Estimated by a model fitted to DFT

## monoclinic HfO2, boron–carbon defect pair (B(Hf)–C(O))
ML-predicted HSE06 results
complex binding energy ((B(Hf)-C(O))[3+] formed from B(Hf)[-] + C(O)[4+], positive if bound): 4.36 eV

## rhombohedral perovskite LaAlO3, zinc–zinc defect pair (Zn(La)–Zn(La))
ML-HSE06 results
complex binding energy ((Zn(La)-Zn(La))[4-] formed from Zn(La)[3-] + Zn(La)[-], positive if bound): 0.1 eV

## 3C-SiC, boron–phosphorus defect pair (B(C)–P(C))
surrogate HSE06 results
complex binding energy ((B(C)-P(C))[0] formed from B(C)[-] + P(C)[+], positive if bound): 0.52 eV

## h-BN (P63/mmc, no. 194), aluminum–sodium defect pair (Al(B)–Na(B))
ML-predicted HSE06 results
complex binding energy ((Al(B)-Na(B))[2-] formed from Al(B)[0] + Na(B)[2-], positive if bound): 0.47 eV

## α-Al2O3 (R-3c, no. 167), carbon–tin defect pair (C(Al)–Sn(Al))
ML-predicted HSE06 results
complex binding energy ((C(Al)-Sn(Al))[0] formed from C(Al)[-] + Sn(Al)[+], positive if bound): 1.34 eV

## monoclinic Ga2O3, carbon–vacancy defect pair (C(Ga)–V(Ga))
surrogate HSE06 results
complex binding energy ((C(Ga)-V(Ga))[0] formed from C(Ga)[+] + V(Ga)[-], positive if bound): 1.33 eV

## diamond-cubic Ge (Fd-3m), Cr on Ge's site next to interstitial H
estimated HSE06 results
complex binding energy ((Cr(Ge)-H(i))[+] formed from Cr(Ge)[0] + H(i)[+], positive if bound): 0.48 eV

## cubic CeO2, iodine–cerium defect pair (I(O)–Ce(i))
estimated HSE06 results
complex binding energy (E_F = E_v + E_g/2, positive if bound): -0.04 eV

## monoclinic ordered Hf0.5Zr0.5O2 (Pc, no. 7), antimony–vacancy defect pair (Sb(Hf)–V(Zr)), ordered arrangement of the alloy atoms
ML-predicted HSE06 results
complex binding energy ((Sb(Hf)-V(Zr))[3-] formed from Sb(Hf)[+] + V(Zr)[4-], positive if bound): 1.04 eV

## wurtzite GaN (P63mc, no. 186), carbon–fluorine defect pair (C(N)–F(i))
surrogate HSE06 results
complex binding energy ((C(N)-F(i))[0] formed from C(N)[0] + F(i)[0], positive if bound): 1.78 eV

## B4 ZnO, magnesium–titanium defect pair (Mg(Zn)–Ti(Zn))
estimated HSE06 results
complex binding energy ((Mg(Zn)-Ti(Zn))[2+] formed from Mg(Zn)[0] + Ti(Zn)[2+], positive if bound): 0.03 eV

## alpha-quartz SiO2, arsenic–copper defect pair (As(Si)–Cu(i))
ML-HSE06 results
complex binding energy ((As(Si)-Cu(i))[3+] formed from As(Si)[+] + Cu(i)[2+], positive if bound): -2.2 eV